Machine-learning estimates, not calculations

| Crystal | Method | Remark | Work of separation W_sep [J/m^2] |
|---|---|---|---|
| Ba2OTe (001)/MgI2 (0001) interface | estimated r²SCAN+rVV10 | - | 0.23 |
| TaIrTe4 (001)/TiAl3 (101) interface | estimated r²SCAN+rVV10 | - | 1.07 |
| I41/amd Sn(101) on P63/mmc Tl(10-11) | estimated r²SCAN+rVV10 | - | 0.96 |
| RbErO2 (0001)/CuInO2 (01-12) interface | estimated r²SCAN+rVV10 | - | 0.56 |
| Fm-3m Co2FeAl(110) on I-42d CuAlSe2(101) | estimated r²SCAN+rVV10 | this method failed a lab check: work of separation | 1.58 |
| CrB (010)/CuAl (11-2) interface | estimated r²SCAN+rVV10 | - | 3.93 |
| P63/mmc Ti3Al(0001) on Pm-3m SrTl(110) | estimated r²SCAN+rVV10 | - | 2.06 |
| RhTe (10-10)/Ti3AlC (100) interface | estimated r²SCAN+rVV10 | - | 2.46 |
| AgCoO2 (10-10)/ZnSnP2 (101) interface | estimated r²SCAN+rVV10 | - | 1.05 |
| TiB (001)/NiAl (110) interface | estimated r²SCAN+rVV10 | - | 3.54 |
| Fm-3m K2O(111) on P312 SrGeTeO6(11-22) | estimated r²SCAN+rVV10 | - | 0.78 |
| F-43m GaP(111)B on P-3m1 Tm2O2S(0001) | estimated r²SCAN+rVV10 | - | 0.97 |
| Ba2Nb5O9 (001)/Ge (111) interface | estimated r²SCAN+rVV10 | this method failed a lab check: work of separation | 1.42 |
| rhombohedral GeTe (11-20)/CaCrO4 (101) interface | estimated r²SCAN+rVV10 | - | 0.36 |
| YB2 (10-11)/SnS2 (0001) interface | estimated r²SCAN+rVV10 | this method failed a lab check: work of separation | 2.23 |
| Sr (111)/LiNbO3 (11−20) (lithium niobate structure) interface | estimated r²SCAN+rVV10 | this method failed a lab check: a work of adhesion's change between two substrates | 1.51 |
| FeSn (10-10)/MgF2 (101) interface | estimated r²SCAN+rVV10 | this method failed a lab check: work of separation | 0.42 |
| Li (110)/Sr2NI (0001) interface | estimated r²SCAN+rVV10 | this method failed a lab check: work of separation | 0.42 |
| ZnO (0001)A/BAs (111)A interface | estimated r²SCAN+rVV10 | - | 3.17 |
| TmIn3 (110)/BaAg2 (011) interface | estimated r²SCAN+rVV10 | - | 1.38 |
| Rh (111)/Li2O (110) (antifluorite structure) interface | estimated r²SCAN+rVV10 | this method failed a lab check: a work of adhesion's change between two substrates | 1.51 |
| P-3m1 Co2AlSi2(01-11) on Pnma SrHfO3(010) | estimated r²SCAN+rVV10 | this method failed a lab check: work of separation | 1.46 |
| Pd4S (100)/cubic GaN (110) interface | estimated r²SCAN+rVV10 | this method failed a lab check: work of separation | 2.29 |
| CuAu (101)/Ag2MoO4 (111) interface | estimated r²SCAN+rVV10 | this method failed a lab check: work of separation | 1.1 |